Learned estimates of DFT results for possibly hypothetical materials (not calculations):

At the ML-r2SCAN with HSE06 band edges level, a vacancy on the Zn sublattice in Zn2MoO4(SeO3) (space group P21, No. 4) (at the allowed chemical potentials that minimize its formation energy) (remark: further charges may be stable) shows an energy of formation for net charge -1 with the electron chemical potential at the VBM of 5.00 eV.

At the ML-r2SCAN level, Ce2GePPt2 (space group C2/m, No. 12) shows a universal anisotropy index A^U of 0.39.

At the ML-HSE06 + spin-orbit coupling level, In0.0625Al0.0625Ga0.875Sb/GaP0.0625Sb0.9375 on InP(001) shows a predicted E_g(In0.0625Al0.0625Ga0.875Sb) of 0.62 eV.

At the ML-r2SCAN+U level, BiMn(BO3)2 (space group P-1, No. 2) (for T = 300 K) shows an upper cut-off frequency enclosing 50% of the integrated spectral thermal conductivity κ(ω) of 63.3 cm-1.